Read every value below as a machine-learned estimate of what the stated method would give, not as a calculation or measurement. Some random noise has been added.

Our estimated HSE06 estimate of the interstitial detachment energy (cost of moving the added interstitial far from the cluster, all species neutral) for the complex formed when a single Zn interstitial joins a vacancy whose nearest neighbours include three B in germanium is about 4.32 eV.
In the estimated HSE06 description of the Si-on-In substitution in the first coordination shell of substitutional Ru on the In site in InP (F-43m), the pair binding energy (neutral charge states, negative if unbound) is 0.12 eV.
Method: estimated HSE06; property: interstitial binding energy (relative to the existing neutral cluster and a distant neutral interstitial, positive if bound); structure: a complex of one vacancy and two Se on adjoining lattice sites in germanium with an extra Mo atom between lattice sites attached; value: 2.4 eV.
Estimated binding energy (drop in energy from two distant neutral defects to one neutral pair) for a pair of adjacent defects in germanium comprising a single Ni atom replacing Ge and one Cu atom in an interstitial position (estimated HSE06): 1.6 eV.
Q: What is the estimated r2SCAN+rVV10 relaxed work of separation for OsO2(101) (rutile structure) coated with Ag(111), with 6.1 atoms/nm² of C at the boundary (remark: this method has passed no lab check, and failed one on pairs that react)? A: 0.70 J/m2.
When Ge (Fd-3m) containing interstitial Pt attached to the vacancy-dopant cluster Bi4V (remark: all defects neutral) is treated with estimated HSE06, the interstitial-to-cluster binding energy is 1.0 eV.
The pair binding energy (neutral charge states, negative if unbound) that estimated HSE06 assigns to SnO2 (P42/mnm) with Se at a site normally held by O sitting right next to Bi on the Sn sublattice is 0.2 eV.
If estimated HSE06 is used for the Ca-on-Mo substitution directly beside an adsorbed H atom in monolayer MoS2, the resulting neutral binding energy (referenced to the two isolated neutral defects, positive if pairing is favoured) is 1.8 eV.
